Zr3Cu4Si2/Si(111) interface by ML-r2SCAN with HSE06 band edges (remark: this method failed a lab check) => electron barrier 0.27 eV
PdSb2/AlGaAs2(110) interface by ML-r2SCAN with HSE06 band edges (remark: this method failed a lab check) => electron barrier 1.09 eV